Compound & Space group & Theory & Static dielectric constant ε_0 \\
\hline
strontium iron gallium oxide (Sr6Fe2Ga4O15) & Cc & ML-DFT (r2SCAN) & 16.6 \\
Cd4TeSe2S & I-42m & ML-DFT (r2SCAN) & 10.2 \\